Output of a DFT surrogate (not simulated directly)

ML-r2SCAN run on SrSb₂O₆ (P6₃/mcm) finished: below-gap reflectance = 0.081